crystal, symmetry, method, result
hexagonal In3Zn2RhLa3, "P-62m, hexagonal", ML-r²SCAN, reflectivity at 650 nm 56.0 %
YPt2Ga, P4/mmm, ML-r²SCAN, reflectivity at 633 nm 58.2 %
orthorhombic ZnLi6O4, "Cmcm, orthorhombic", ML-HSE, refractive index (RI) 1.71
tetragonal Sn4Fe5Ta, "P4/mmm, tetragonal", ML-r²SCAN, heat of formation with spin-orbit effects included 0.16 eV/atom